Output of a DFT surrogate (not first-principles results):

Compound, Space group, Case, Functional, Remark, Result
NiRh3Se8, C2/m, -, ML-r2SCAN+rVV10, -, formation energy -0.4 eV atom⁻¹
Mo (100)–single-layer PtS2 interface, -, -, ML-r2SCAN+rVV10, -, unrelaxed W_sep 4.6 J m-2
Sc3TlCu4O10, P1, -, ML-r2SCAN+U and HSE06, -, total (electronic + ionic) dielectric constant 17
Sc3BSe6, P-6m2, "neutral selenium vacancy, Se-rich", ML-r2SCAN+rVV10, -, energy of formation 2.7 eV
Pb4Ti2Sb2O13, Imm2, -, ML-DFT-HSE06, without LO-TO splitting, top zone-centre optical mode 823 cm^-1
La5Ti4Zn5AgHg2, I4/mmm, -, ML-DFT-r2SCAN, -, estimated band gap 0.0 eV
Hf2Mo2O3, P6/mmm, -, ML-DFT-r2SCAN, -, bulk resistivity at room temperature 27 μΩ·cm
Sc2ZrSb3(001) slab, I4/mmm, -, ML-r2SCAN+rVV10, -, γ_surf 0.7 J m-2
C2H4N5NaO6, P1, 300 K, ML-DFT-r2SCAN, -, lattice thermal conductivity without isotope scattering 1.3 W/(m K)
Zr3SiO8, P3221, -, ML-DFT-r2SCAN, -, "isotopically pure average lattice thermal conductivity at 300 K (r2SCAN, BTE) 3.0 W/(m K)"
RbNa2AgBr4, Cmcm, -, ML-r2SCAN+rVV10, -, conduction-band effective mass 0.4 m0
KGaSe2, Pccm, -, ML-DFT-r2SCAN, -, bulk modulus K 21 GPa